# ML estimates for materials that may not exist (not first-principles results)

ML-DFT-r2SCAN predicts that PdRh$_{2}$Sn$_{4}$ [C2/m] has an interband ε2 (1.5 eV) of 24.
ML-DFT-r2SCAN gives GaPu [P4/mmm] an interband ε2 (1.5 eV) of 33.
ML-DFT-r2SCAN gives Ca$_{2}$IrSn [P2$_{1}$/m] an interband ε2 (1.5 eV) of 16.
ML-r2SCAN+rVV10 predicts that Cu$_{6}$Mn$_{3}$Pd$_{3}$ReZn$_{6}$ [Cmcm] has an interband ε2 (1.5 eV) of 29.
ML-DFT-r2SCAN predicts that Sc4BaNi5 [P4/mmm] has an interband ε2 (1.5 eV) of 12.
ML-DFT-r2SCAN gives C$_{4}$Hf$_{3}$Sc [R$\bar{3}$m] an interband ε2 (1.5 eV) of 16.
ML-DFT-r2SCAN gives CaCd$_{3}$Ni$_{5}$Pd [Fmm2] an interband ε2 (1.5 eV) of 23.
ML-DFT-r2SCAN gives CLa$_{2}$NiSi [P2$_{1}$/m] an interband ε2 (1.5 eV) of 16.
ML-DFT-r2SCAN gives Sr4Y4Zn3As3Pd4 [P2/m] an interband ε2 (1.5 eV) of 13.
ML-DFT-r2SCAN predicts that Fe$_{17}$Zr$_{2}$ [R$\bar{3}$m] has an interband ε2 (1.5 eV) of 28.
ML-DFT-r2SCAN gives Y2Hf2Zr2NiPd [Pm] an interband ε2 (1.5 eV) of 27.
ML-DFT-r2SCAN predicts that AuCo$_{3}$Cu$_{2}$Hf$_{3}$ [P$\bar{6}$2m] has an interband ε2 (1.5 eV) of 26.
ML-DFT-r2SCAN gives GaMnRu$_{2}$ [I4/mmm] an interband ε2 (1.5 eV) of 38.
ML-DFT-r2SCAN predicts that Ge$_{3}$Hf$_{2}$IrSc$_{3}$ [P$\bar{6}$2m] has an interband ε2 (1.5 eV) of 18.
ML-DFT-r2SCAN predicts that Ga$_{2}$MgRu$_{2}$ [P4/mbm] has an interband ε2 (1.5 eV) of 26.
ML-DFT-r2SCAN predicts that Pd$_{2}$Y$_{3}$Zn$_{7}$ [R$\bar{3}$m] has an interband ε2 (1.5 eV) of 15.
ML-DFT-r2SCAN gives Y2TaRu4Zn3 [P-4m2] an interband ε2 (1.5 eV) of 32.
ML-DFT-r2SCAN predicts that CoNi6Ge [P4/mmm] has an interband ε2 (1.5 eV) of 40.
ML-DFT-r2SCAN predicts that C$_{3}$NbTh$_{4}$ [P321] has an interband ε2 (1.5 eV) of 24.
ML-DFT-r2SCAN predicts that MnNi$_{5}$Y$_{6}$ [Cmmm] has an interband ε2 (1.5 eV) of 13.
ML-DFT-r2SCAN gives Ga$_{3}$O$_{3}$Pt$_{2}$Sr [I4mm] an interband ε2 (1.5 eV) of 7.
ML-DFT-r2SCAN gives PtTe5 [P21/m] an interband ε2 (1.5 eV) of 41.
ML-r2SCAN+rVV10 predicts that STeY [Cmcm] has an interband ε2 (1.5 eV) of 0.9.
ML-DFT-r2SCAN gives Sc5NiIn4 [P4/mmm] an interband ε2 (1.5 eV) of 16.